## Rb3CuO2F2 in Pmma
ML-HSE results
predicted band gap: 2.88 eV

## InBO3 in R-3c, (10-14) surface
ML-r²SCAN results
ionization potential: 7.14 eV

## junction between CaTi₀.₇₅Hf₀.₂₅O₃ and LaScO₃, (001) orientation, at the in-plane lattice constant of NaTa₀.₂₅Nb₀.₇₅O₃
an ML model of a dielectric-dependent hybrid+SOC results
remark: this method failed a lab check
electron barrier from the first layer into the second: 2.38 eV

## O-terminated diamond(100)–TaNi₃ interface
ML-r²SCAN results
interface energy: -1.92 J/m²